## GaHgSbS(012) slab (Pca21)
ML-r2SCAN+rVV10 results
ionization potential: 5.20 eV

## Ti2LiLaO6(10-11) slab (R32)
ML-r2SCAN results
ionization potential: 6.52 eV

## Sn2RaRb2B4S9(010) slab (Ccc2)
ML-PBEsol results
ionization potential: 4.47 eV

## NiO(11-20) slab (R3m)
ML-r2SCAN+rVV10 results
ionization potential: 5.18 eV